- LaC2 contact on ZnSe(001): ML-DFT (r2SCAN) interface energy -1.16 J/m²
- Be contact on ZnO(10-10): ML-DFT (r2SCAN) interface energy -2.79 J/m²
- LaGe contact on 6H-SiC(000-1): ML-DFT (r2SCAN) interface energy 1.75 J/m²
- TaS2 contact on diamond(110): ML-DFT (r2SCAN) interface energy 3.90 J/m²
- ScNi contact on Si(111), with Ca segregation: ML-DFT (r2SCAN) interface energy -0.58 J/m²
- VGe2 contact on AlAs(110): ML-DFT (r2SCAN) interface energy 1.24 J/m²
- LaGa2 contact on H-terminated diamond(110): ML-DFT (r2SCAN) interface energy 0.15 J/m²
- Mg5Ga2 contact on diamond(111): ML-DFT (r2SCAN) interface energy 3.09 J/m²
- HfNi2Si2 contact on Si(001): ML-DFT (r2SCAN) interface energy 1.30 J/m²
- NbSn2 contact on Si(001): ML-DFT (r2SCAN) interface energy 1.02 J/m²
- Hf5Si3 contact on H-terminated diamond(111): ML-DFT (r2SCAN) interface energy 0.94 J/m²
- TiRu contact on BAs(001): ML-DFT (r2SCAN) interface energy 1.29 J/m²
- YGe on InGaAs2(001): ML-DFT (r2SCAN) interface energy -0.53 J/m²
- TaSn2 on AlN(000-1): ML-DFT (r2SCAN) interface energy 2.06 J/m²
- LaPt5 contact on ZnO(10-10): ML-DFT (r2SCAN) interface energy 0.34 J/m²
- YIr contact on 6H-SiC(000-1): ML-DFT (r2SCAN) interface energy 1.26 J/m²
- Li contact on BeTe(110): ML-DFT (r2SCAN) interface energy -3.08 J/m²
- TiGe2 on AlN(000-1): ML-DFT (r2SCAN) interface energy 2.03 J/m²
- Hf2Au contact on 3C-SiC(110): ML-DFT (r2SCAN) interface energy 1.47 J/m²
- ScRh3 contact on InGaP2(001): ML-DFT (r2SCAN) interface energy -0.69 J/m²
- ErGa2 contact on GaP(001): ML-DFT (r2SCAN) interface energy 0.35 J/m²
- Zr2Si on ZnO(000-1): ML-DFT (r2SCAN) interface energy -4.21 J/m²
- HfB2 contact on InP(110): ML-DFT (r2SCAN) interface energy 1.72 J/m²
- MoSi2 contact on ZnO(10-10): ML-DFT (r2SCAN) interface energy 1.35 J/m²
- Na contact on GaN(10-10): ML-DFT (r2SCAN) interface energy 1.20 J/m²
- Y3Ge5 on O-terminated diamond(111): ML-DFT (r2SCAN) interface energy -5.35 J/m²
- PtSi on GaN(000-1): ML-DFT (r2SCAN) interface energy 1.09 J/m²
- YPt2 contact on InAs(110): ML-DFT (r2SCAN) interface energy 0.37 J/m²
- Ti3Au contact on ZnO(000-1): ML-DFT (r2SCAN) interface energy -3.98 J/m²
- TiB2 contact on Ge(001): ML-DFT (r2SCAN) interface energy 2.35 J/m²
- HfRu contact on InAlP2(110): ML-DFT (r2SCAN) interface energy 0.83 J/m²
- MoN contact on c-BN(001): ML-DFT (r2SCAN) interface energy -0.91 J/m²